Surrogate-model predictions

Crystal, Symmetry, Case, Method, Stabilization energy of the pair in N_O(-1) + N_O(+2) → N_O–N_O(+1) [eV]
monoclinic HfO2, P21/c, single N atom replacing O and N occupying one O site side by side, estimated HSE06, 2.34